Machine-learning estimates, not calculations

According to ML-estimated r²SCAN+rVV10, platinum monogermanide (101)/SrAgP(10-12) (remark: this method failed a lab check: work of separation) has a work of separation of 1.8 J/m².
According to ML-estimated r²SCAN+rVV10, yttrium dihydride (111)/AuSn(0001) has a work of separation of 2 J/m².
According to ML-estimated r²SCAN+rVV10, Pnnm OsP2(101) on Fm-3m SrS(100) has a work of separation of 0.8 J/m².
At the ML-estimated r²SCAN+rVV10 level, TmNiSb(110)/lanthanum hafnate (110) shows a work of separation of 1 J/m².
At the ML-estimated r²SCAN+rVV10 level, titanium diselenide (0001)/aluminum antimonide (110) (remark: this method failed a lab check: work of separation) shows a work of separation of 0.3 J/m².
According to ML-estimated r²SCAN+rVV10, yttrium antimonide (100)/bcc tungsten(110) has a work of separation of 2.5 J/m².
At the ML-estimated r²SCAN+rVV10 level, I41/amd Mo2N(100) on P63/mmc Tc(10-10) shows a work of separation of 4.3 J/m².
At the ML-estimated r²SCAN+rVV10 level, the barium sulfate (100) (baryte structure)/zinc(0001) interface (remark: this method failed a lab check: a work of adhesion's change between two substrates) shows a work of separation of 0.3 J/m².
According to ML-estimated r²SCAN+rVV10, ZrRh3(100)/HoTl(110) has a work of separation of 3.9 J/m².
At the ML-estimated r²SCAN+rVV10 level, FeAl6(001)/trititanium aluminide (10-10) shows a work of separation of 3.8 J/m².
At the ML-estimated r²SCAN+rVV10 level, ZrIr3(110)/scandium diboride (10-11) shows a work of separation of 4.6 J/m².
At the ML-estimated r²SCAN+rVV10 level, Sr4As2O(101)/CaMg2Bi2(10-11) shows a work of separation of 1.2 J/m².